Estimates for ideal, clean interfaces

Ru(0001) on a B-type pentoxide-structured Ta$_{2}$O$_{5}$(111) substrate | estimated r²SCAN+rVV10 (remark: this method failed a lab check: a work of adhesion's change between two substrates) | ideal work of separation: 1.5 J/m2
Cu3Au-type NbIr$_{3}$(110) on orthorhombic Y$_{3}$Ge$_{5}$(011) | estimated r²SCAN+rVV10 | ideal work of separation: 4 J/m2